## NaNbWO$_{6}$ (100) surface (P-42$_{1}$m), from the bulk band edges
ML-HSE06 results
ionization potential: 8.28 eV

## Na$_{6}$CaB$_{6}$Se$_{22}$ (100) surface (C2/c)
ML-r2SCAN results
surface energy: 0.17 J/m²

## aluminum tantalate (AlTaO$_{4}$) (Pmc2$_{1}$)
ML-r2SCAN results
predicted band gap: 3.64 eV

## Mg$_{3}$SnTe$_{4}$ (P2/c)
ML-r²SCAN+rVV10 results
predicted band gap: 0.77 eV

## RbYS$_{2}$(0001)/MoSe$_{2}$(0001), fit 2
ML-r²SCAN+rVV10 with HSE06 band edges results
valence offset (film less substrate): 0.80 eV

## thallium zinc phosphate (TlZnPO$_{4}$) (Pnma)
ML-HSE06 results
predicted band gap: 5.03 eV

## AlInP$_{2}$(112) [zincblende (110)] covered by InAs(110)
ML-r²SCAN+rVV10 results
remark: this method failed a lab check
work of separation: 1.22 J/m²

## AcBi$_{4}$ (R-3m)
ML-r2SCAN results
energy of formation: -0.42 eV per atom